Predictions of a model fitted to DFT for known or invented materials (not simulated directly):

| Crystal | Space group | Case | Functional | Remark | Result |
|---|---|---|---|---|---|
| 33.3Al₂O₃-37.3MgO-29.3SiO₂ glass (mol%) | - | - | ML-r²SCAN+rVV10 | a learned potential made the glass | density ρ 2.91 g cm⁻³ |
| KCaAu6B2 | P6/mmm | (0001) surface | ML-r²SCAN+rVV10 | - | surface energy per unit area 0.81 J/m2 |
| UIn₂O₆ | Pbcn | missing O atom, at the defect's most favorable μ limit | ML-r²SCAN with HSE06 band edges | further charges may be stable | defect formation enthalpy with the Fermi energy at midgap 0.16 eV |
| TiHo₂Cs₄TeS₆ | Cmcm | - | ML-r²SCAN+rVV10 | - | shear elastic modulus 17.6 GPa |
| (301̄) Au₃Bi₃Cu₁₁LaO₄ surface | C2 | - | ML-DFT-r2SCAN | - | hydrogen adsorption energy calculated with the r²SCAN functional -0.46 eV |
| Si₈H₇BrO₃ | P2₁ | - | ML-DFT-HSE06 | - | predicted band gap 3.28 eV |
| (110) Y₁₀Cu₅Si₃Sn₂ surface | P2₁3 | - | ML-r²SCAN+rVV10 | - | surface energy per unit area 1.41 J/m2 |
| Ga₆Cd₇Mg₂Te₁₈ | P1 | - | ML-DFT-HSE06 | - | predicted band gap 1.85 eV |
| Ga₃ZnON₃ | P1 | Mg replacing Ga | an ML model of the study of a defect (r²SCAN, against HSE06's band edges) | further charges may be stable | defect formation enthalpy at mid-gap EF under the growth conditions most favourable to the defect 1.51 eV |
| Na₃K₂P₃O₁₀ | C2/c | at T = 300 K | ML-DFT-r2SCAN | - | lattice thermal conductivity κ_pure of isotopically pure material 0.99 W/m-K |
| Ir₂In₃La₈ | Cmcm | - | ML-DFT-r2SCAN | - | plasma frequency ωp 1.77 eV |
| amorphous B47Si29Mo24 oxide | - | - | ML-r²SCAN+rVV10 | a learned potential made the glass | density ρ 2.83 g cm⁻³ |
| Cmcm Pd3Te2(010) on C2/c GdNbO4(010) | - | - | ML-r²SCAN+rVV10 with HSE06 band edges | this method failed a lab check; 4f levels left out | n-type barrier height 1.37 eV |
| Mn₃NiF₈ | P1̄ | - | ML-r²SCAN+U | - | shear elastic modulus 30.0 GPa |
| Ti₄MgLa₈Sr₃N₄ | P4/mmm | - | ML-DFT-r2SCAN | - | predicted band gap 0.00 eV |
| Ir₁₂RhCo₃ | P4/mmm | neutral missing Co atom, μ_Co at the Co-rich limit | ML-DFT-r2SCAN | - | E_f 1.84 eV |
| LaB₆/BeTe(110) | - | - | ML-r²SCAN with HSE06 band edges | this method failed a lab check | n-type barrier height 1.64 eV |
| PbC2O4 | P21/c | - | ML-DFT-r2SCAN | - | static k value 14.7 |
| B-type pentoxide-type Nb₂O₅(110)–Ta(110) interface | - | - | ML-r²SCAN+rVV10 with HSE06 band edges | - | n-type barrier height 0.22 eV |
| InScS₃ | Cmc2₁ | Nb replacing Sc, at the defect's most favorable μ limit | ML-r²SCAN+rVV10 with HSE06 band edges | further charges may be stable | defect formation enthalpy with the Fermi energy at midgap 0.84 eV |
| As₁₈Ge₁₆Se₅₉Te₇ glass | - | - | an ML model of a learned potential | - | density ρ 4.19 g cm⁻³ |
| 81HfO₂-19TiO₂ glass (mol%) | - | - | ML-r²SCAN with HSE06's shift | a learned potential made the glass; this method failed a lab check | predicted Tauc gap 4.32 eV |
| MgBa₂As₂ | Ibam | interchange of one Mg atom and one Ba atom, charge: 0 | ML-DFT-r2SCAN | - | total energy change on exchanging the positions of two nearby atoms 2.43 eV |
| RuAs₄ | C2/c | interchange of one As atom and one Ru atom, charge: 0 | ML-DFT-r2SCAN | - | total energy change on exchanging the positions of two nearby atoms 4.24 eV |